Machine-learning estimates, not calculations

Crystal & Symmetry & System & Functional & Remark & Result \\
\hline
m-ZrO$_2$ & - & N–Fe defect pair ($\mathrm{N_{O}}$–$\mathrm{Fe_{i}}$) & ML-estimated HSE & shallow levels aren't counted & acceptor level (0/-) below E$_c$ 1.19 eV \\
polar orthorhombic HfO$_2$ & Pca2$_1$, orthorhombic & migration of the $\mathrm{In_{Hf}}$–$\mathrm{V_{Hf}}$ pair, 5- charge state & ML-r²SCAN & - & migration barrier 2.34 eV \\
4H-SiC & - & Ge–Ru defect pair ($\mathrm{Ge_{C}}$–$\mathrm{Ru_{Si}}$) & surrogate HSE & shallow levels aren't counted & acceptor level (0/-) above E$_v$ 2.33 eV \\